R-3m Sr2NI(10-14) on Pm-3m CsPbF3(110) / ML-r2SCAN+rVV10 (remark: this method failed a lab check) / work of separation: 0.59 J/m²
cubic HfN(100)/hexagonal PtSb(10-10) junction, lattice match 2 / ML-r2SCAN+rVV10 (remark: this method failed a lab check) / work of separation: 1.76 J/m²